FrH4F5 in I41/a was studied in ML-r2SCAN, where its n-type DOS effective mass equals 0.52 mₑ.
Within ML-HSE06, ordered CuSiSe0.5S1.5 in C2 is found to have a birefringence of 0.079.
CsICl in C2/m was studied in ML-r2SCAN+rVV10 shifted to the HSE06 gap, where its direct-transition absorption coefficient α(589 nm) equals 0.0 per μm.
Zn4AgPd5 in P4/mmm was studied in ML-r2SCAN, where its dip position in the reflection spectrum equals 458 nm.